Machine-learning estimates, not calculations

crystal; space group; system; functional; result
alpha-Al2O3; -; Ga–As defect pair (Ga_{Al}–As_{Al}); ML-predicted HSE06; binding energy for As_{Al}[2+] + Ga_{Al}[0] ⇌ (As_{Al}–Ga_{Al})[2+] (positive if bound) 0.01 eV
monoclinic ZnGaInO4; P2/m; La–Be defect pair (La_{Ga}–Be_{Zn}), an ordered alloy; surrogate HSE06; binding energy for Be_{Zn}[+] + La_{Ga}[+] ⇌ (Be_{Zn}–La_{Ga})[2+] (positive if bound) 0.47 eV
wurtzite ZnO; -; La–Ag defect pair (La_{Zn}–Ag_{Zn}); ML-predicted HSE06; binding energy for Ag_{Zn}[0] + La_{Zn}[+] ⇌ (Ag_{Zn}–La_{Zn})[+] (positive if bound) 0.17 eV
4H-SiC; P63mc; In on Si's site next to a vacancy of C; ML-estimated HSE06; binding energy for In_{Si}[−] + Vac_{C}[2+] ⇌ (In_{Si}–Vac_{C})[+] (positive if bound) 2.55 eV
α-quartz SiO2; P3_221; Cr–As defect pair (Cr_{i}–As_{O}); surrogate HSE06; binding energy for As_{O}[−] + Cr_{i}[0] ⇌ (As_{O}–Cr_{i})[−] (positive if bound) 1.03 eV
monoclinic ZrO2; P21/c; Cl on O's site next to W on Zr's site; ML-estimated HSE06; binding energy for Cl_{O}[+] + W_{Zr}[+] ⇌ (Cl_{O}–W_{Zr})[2+] (positive if bound) 0.03 eV
rhombohedral AlLaO3; R-3c; Na–Ti defect pair (Na_{i}–Ti_{La}); ML-estimated HSE06; binding energy for Ti_{La}[2+] + Na_{i}[+] ⇌ (Ti_{La}–Na_{i})[3+] (positive if bound) 0.22 eV
zinc-blende GaAs; F-43m; Cu on Ga's site next to interstitial Fe; estimated HSE06; binding energy for neutral defects (positive if bound) 1.38 eV
beta-Ga2O3; -; F–B defect pair (F_{i}–B_{Ga}); ML-estimated HSE06; binding energy for B_{Ga}[+] + F_{i}[0] ⇌ (B_{Ga}–F_{i})[+] (positive if bound) 0.96 eV
diamond-cubic Ge; -; Cu–Cr defect pair (Cu_{i}–Cr_{i}); ML-predicted HSE06; binding energy for Cr_{i}[0] + Cu_{i}[+] ⇌ (Cr_{i}–Cu_{i})[+] (positive if bound) 0.49 eV
m-HfO2; -; Fe–Se defect pair (Fe_{i}–Se_{O}); ML-predicted HSE06; binding energy for Se_{O}[0] + Fe_{i}[−] ⇌ (Se_{O}–Fe_{i})[−] (positive if bound) 0.6 eV
bixbyite In2O3; Ia-3; Li on In's site next to interstitial F; surrogate HSE06; binding energy for Li_{In}[−] + F_{i}[−] ⇌ (Li_{In}–F_{i})[2−] (positive if bound) 0.4 eV
C-type Y2O3; -; Fe–Ga defect pair (Fe_{i}–Ga_{Y}); ML-estimated HSE06; binding energy for neutral defects (positive if bound) 0.65 eV
tetragonal HfSiO4; I4_1/amd; S–N defect pair (S_{O}–N_{O}); ML-estimated HSE06; binding energy for Fermi energy at the conduction band edge (positive if bound) -0.43 eV
zinc-blende SiGe; F-43m; vacancy–Al defect pair (Vac_{Si}–Al_{Si}), an ordered alloy; surrogate HSE06; binding energy for Al_{Si}[−] + Vac_{Si}[0] ⇌ (Al_{Si}–Vac_{Si})[−] (positive if bound) 0.17 eV
HfZrO4; Pc; Si on Hf's site next to interstitial Be, an ordered alloy; ML-predicted HSE06; binding energy for Si_{Hf}[0] + Be_{i}[0] ⇌ (Si_{Hf}–Be_{i})[0] (positive if bound) 1.66 eV
anatase (TiO2); -; Zn–Sr defect pair (Zn_{Ti}–Sr_{Ti}); ML-predicted HSE06; binding energy for Sr_{Ti}[0] + Zn_{Ti}[2−] ⇌ (Sr_{Ti}–Zn_{Ti})[2−] (positive if bound) 0.79 eV
wurtzite BeO; -; Li–Ga defect pair (Li_{Be}–Ga_{Be}); ML-predicted HSE06; binding energy for Ga_{Be}[−] + Li_{Be}[−] ⇌ (Ga_{Be}–Li_{Be})[2−] (positive if bound) -0.37 eV
wurtzite AlN; -; Na–Be defect pair (Na_{i}–Be_{Al}); surrogate HSE06; binding energy for Fermi energy at mid-gap (positive if bound) 1.12 eV
beta-Si3N4; P6_3/m; S–Be defect pair (S_{N}–Be_{Si}); surrogate HSE06; binding energy for Be_{Si}[2−] + S_{N}[+] ⇌ (Be_{Si}–S_{N})[−] (positive if bound) 2.53 eV
diamond cubic Si; Fd-3m; As on Si's site next to Pd on Si's site; ML-estimated HSE06; binding energy for As_{Si}[+] + Pd_{Si}[0] ⇌ (As_{Si}–Pd_{Si})[+] (positive if bound) 0.46 eV
h-BN; P6_3/mmc; H–Sn defect pair (H_{i}–Sn_{B}); estimated HSE06; binding energy for neutral defects (positive if bound) 4.19 eV
wurtzite GaN; P6_3mc; vanadium interstitial paired with Sn incorporated on the Ga sublattice; ML-estimated HSE06; binding energy for Sn_{Ga}[+] + vanadium_{i}[2+] ⇌ (Sn_{Ga}–vanadium_{i})[3+] (positive if bound) -0.98 eV
zinc-blende ZnSe; -; O–N defect pair (O_{Se}–N_{Se}); ML-estimated HSE06; binding energy for Fermi energy at the valence band edge (positive if bound) 0.1 eV